tetragonal S2 Se4 Ti2 Zr1(100) surface (space group No. 123) / ML-r2SCAN+rVV10 / workfunction: 5.72 eV
cubic Ga1 V1 Zr6(111) surface (space group No. 200) / ML-r2SCAN / workfunction: 3.46 eV